Machine-learning estimates for real and hypothetical materials (not calculations)

[ML-HSE06+SOC] GaAsSb (62.5% Sb)/InGaAs (50% In) heterojunction on a (110) Ge substrate (remark: this method failed a lab check): electron barrier from the first layer into the second = -0.3 eV
[ML-HSE06+SOC] InAlP (12.5% In)/SiGe (28.125% Ge) heterojunction on a (001) Si substrate (remark: this method failed a lab check): electron barrier from the first layer into the second = 0.1 eV
[ML-HSE06+SOC] Zn0.125Cd0.875S0.125Se0.875/InP heterojunction on a (001) GaAs substrate (remark: this method failed a lab check): electron barrier from the first layer into the second = 0.4 eV
[ML-HSE06+SOC] Hg0.0625Cd0.5Mg0.4375S0.125Se0.75Te0.125/In0.875Al0.125P on InP(110) (remark: this method failed a lab check): electron barrier from the first layer into the second = 0.1 eV
[ML-HSE06+SOC] CdMgTe (87.5% Cd)/AlAsSb (81.25% Sb) heterojunction on a (001) GaSb substrate (remark: this method failed a lab check): electron barrier from the first layer into the second = 0.3 eV
[ML-HSE06+SOC] InPSb (43.75% Sb)/ZnSeTe (18.75% Te) heterojunction on a (110) GaSb substrate (remark: this method failed a lab check): electron barrier from the first layer into the second = 0.0 eV
[ML-HSE06+SOC] Si/InAsP (87.5% P) heterojunction on a (001) In0.8125Ga0.1875Sb substrate (remark: this method failed a lab check): electron barrier from the first layer into the second = 0.6 eV
[ML-HSE06+SOC] In0.5625Ga0.4375As0.5625P0.4375/CdSSe (37.5% Se) heterojunction on a (001) In0.375Al0.625As substrate (remark: this method failed a lab check): electron barrier from the first layer into the second = -0.2 eV
[ML-HSE06+SOC] AlAs/GaP0.3125Sb0.6875 on In0.2Ga0.8As(001) (remark: this method failed a lab check): electron barrier from the first layer into the second = 0.2 eV
[ML-HSE06+SOC] AlGaAs (6.25% Al)/GaAs0.3125P0.5Sb0.1875 heterojunction on a (110) GaAs substrate (remark: this method failed a lab check): electron barrier from the first layer into the second = 0.2 eV
[ML-HSE06+SOC] Cd0.5Mg0.5S0.9375Te0.0625/InGaP (68.75% In) heterojunction on a (001) InP substrate (remark: this method failed a lab check): electron barrier from the first layer into the second = -0.2 eV
[ML-HSE06+SOC] In0.375Al0.4375Ga0.1875Sb/AlSb heterojunction on a (001) GaSb substrate (remark: this method failed a lab check): electron barrier from the first layer into the second = 0.1 eV
[ML-HSE06+SOC] AlSb/Zn0.5625Cd0.3125Mg0.125Se heterojunction on a (001) InP substrate (remark: this method failed a lab check): electron barrier from the first layer into the second = -0.6 eV
[ML-HSE06+SOC] Zn0.3125Cd0.6875S0.6875Te0.3125/In0.25Ga0.75As0.5625Sb0.4375 heterojunction on a (001) Al0.5625Ga0.4375Sb substrate (remark: this method failed a lab check): electron barrier from the first layer into the second = -0.2 eV
[ML-HSE06+SOC] ZnCdS (68.75% Zn)/InAlP (31.25% In) heterojunction on a (110) Ge substrate (remark: this method failed a lab check): electron barrier from the first layer into the second = 0.3 eV
[ML-HSE06+SOC] InGaAs (18.75% In)/GaPSb (68.75% Sb) heterojunction on a (001) GaAs substrate (remark: this method failed a lab check): electron barrier from the first layer into the second = 0.4 eV